Q: What does ML-r2SCAN+rVV10 give for a (102)-oriented AsRaRb surface [Pnma, #62] (from the bulk band edges)?
A: The ionisation energy is 2.25 eV.

Task: estimate the ML-r²SCAN result for Si in dilute solid solution in lanthanum metal (La) [P6_3/mmc, #194].
Answer: heat of solution with respect to the pure elemental solute -1.04 eV

Task: estimate the ML-r2SCAN+rVV10 result for NiAl(110) deposited on MoN(0001) (remark: this method failed a lab check).
Answer: ideal work of separation (W_sep) 3.00 J/m²

Q: What does ML-r²SCAN give for InRhSe2 [R-3m, #166]?
A: The predicted electronic band gap is 0.00 eV.

Task: estimate the ML-r2SCAN+rVV10 result for amorphous Sn44Al33Zn23 oxide (remark: a learned potential made the glass).
Answer: energy of formation from the elements -2.18 eV per atom

Q: What does ML-r²SCAN give for CuRhY2 [P2_1/m, #11]?
A: The shear modulus G is 24.9 GPa.

Task: estimate the ML-r2SCAN+rVV10 result for a (111)-oriented N4SrZr3 surface [C2/m, #12].
Answer: work function Φ 1.94 eV

Task: estimate the ML-r²SCAN result for a (001)-oriented GaO4Pa surface [C2/m, #12] (from the bulk band edges).
Answer: ionisation energy 6.86 eV

Q: What does ML-r2SCAN+rVV10 give for CsGeKS2Te [C2/m, #12]?
A: The predicted electronic band gap is 1.74 eV.

Task: estimate the ML-r2SCAN with HSE06 band edges result for GaP(110) with a Zr5Ge3 overlayer (remark: this method failed a lab check).
Answer: n-SBH 1.08 eV

Task: estimate the ML-r2SCAN with HSE06 band edges result for SiGe(110) with a PtGe2 overlayer (remark: this method failed a lab check).
Answer: n-SBH 0.88 eV

Task: estimate the ML-r2SCAN+rVV10 result for cesium hexachlororuthenate (Cs2RuCl6) [C2/m, #12].
Answer: hole effective mass 8.6 m0